Machine-learning estimates, not calculations

crystal; method; remark; result
orthorhombic Pd7Se4(010)/orthorhombic Ag2BaSnS4(100) stack; surrogate r²SCAN+rVV10; this method failed a lab check: work of separation; work of interfacial separation 1.05 J/m2
body-centered tetragonal In(101)/hexagonal Mg(10-10) stack; surrogate r²SCAN+rVV10; -; work of interfacial separation 1.27 J/m2
Pm-3m TiIr3(110) on Fm-3m K2S(110); surrogate r²SCAN+rVV10; this method failed a lab check: work of separation; work of interfacial separation 1.48 J/m2
Ni(111) on NaCl(110) (rock salt structure); surrogate r²SCAN+rVV10; this method failed a lab check: a work of adhesion's change between two substrates; work of separation (WoS) 0.68 J/m2
cubic Nb3Pt(110)/cubic YPd3(100) stack; surrogate r²SCAN+rVV10; -; work of interfacial separation 4.34 J/m2
orthorhombic PtF4(100)/wurtzite-derived Zn2PN3(100) stack; surrogate r²SCAN+rVV10; -; work of interfacial separation 1.4 J/m2
trigonal SiTe2(0001)/rhombohedral Sb2Te3(0001) stack; surrogate r²SCAN+rVV10; this method failed a lab check: work of separation; work of interfacial separation 0.25 J/m2
I4/mcm Mo5Si3(101) on Pbcm TlF(100); surrogate r²SCAN+rVV10; this method failed a lab check: work of separation; work of interfacial separation 0.94 J/m2
P-3m1 Zr5Te6(10-11) on Fm-3m LiI(110); surrogate r²SCAN+rVV10; this method failed a lab check: work of separation; work of interfacial separation 0.47 J/m2
tetragonal CoSn2(100)/fcc Au(111) stack; surrogate r²SCAN+rVV10; -; work of interfacial separation 1.79 J/m2
BaF2(111)/Ir(001) interface; surrogate r²SCAN+rVV10; this method failed a lab check: a work of adhesion's change between two substrates; work of separation (WoS) 0.69 J/m2
fcc Al(110)/orthorhombic LaYO3(100) stack; surrogate r²SCAN+rVV10; this method failed a lab check: work of separation; work of interfacial separation 1.38 J/m2
CsCl-type NdZn(110)/orthorhombic P(010) stack; surrogate r²SCAN+rVV10; this method failed a lab check: work of separation; work of interfacial separation 1.73 J/m2
hexagonal Ru(0001)/cubic PdCu3(110) stack; surrogate r²SCAN+rVV10; -; work of interfacial separation 3.71 J/m2
bcc Nb(100)/orthorhombic PdSi(101) stack; surrogate r²SCAN+rVV10; -; work of interfacial separation 4.05 J/m2
A15 Nb3Te(110)/B2 ErMg(110) stack; surrogate r²SCAN+rVV10; -; work of interfacial separation 3.08 J/m2
hexagonal NbSi2(10-10)/monoclinic V2O5(001) stack; surrogate r²SCAN+rVV10; this method failed a lab check: work of separation; work of interfacial separation 2.62 J/m2
cubic PtSn2(111)/rock-salt KH(100) stack; surrogate r²SCAN+rVV10; this method failed a lab check: work of separation; work of interfacial separation 0.6 J/m2
tetragonal HfO2(001)/scheelite CaWO4(001) stack; surrogate r²SCAN+rVV10; -; work of interfacial separation 2.35 J/m2
cubic TiPtSn(110)/tetragonal GeO2(110) stack; surrogate r²SCAN+rVV10; -; work of interfacial separation 1.88 J/m2
orthorhombic MoO3(100)/tetragonal SmSF(001) stack; surrogate r²SCAN+rVV10; -; work of interfacial separation 0.62 J/m2
P63/mmc Pm(0001) on Fm-3m MgS(100); surrogate r²SCAN+rVV10; this method failed a lab check: work of separation; work of interfacial separation 1.22 J/m2
orthorhombic FeAl6(111)/rhombohedral KYS2(0001) stack; surrogate r²SCAN+rVV10; this method failed a lab check: work of separation; work of interfacial separation 0.24 J/m2
orthorhombic K2S3(110)/orthorhombic BaPdS2(110) stack; surrogate r²SCAN+rVV10; -; work of interfacial separation 0.48 J/m2